Machine-learning estimates, not calculations

Hf5Ge3(10-10)/Ta2GaC(0001) interface
functional: ML-estimated r2SCAN+rVV10
work of separation: 4.49 J/m²

TiSe(10-10)/AgScSe2(10-14) interface
functional: ML-estimated r2SCAN+rVV10
remark: this method failed a lab check: work of separation
work of separation: 0.59 J/m²

CoCr2O4(110)/Ag2SO4(011) interface
functional: ML-estimated r2SCAN+rVV10
work of separation: 1.11 J/m²

Na2HgO2(001)/Ba2PCl(10-14) interface
functional: ML-estimated r2SCAN+rVV10
work of separation: 0.58 J/m²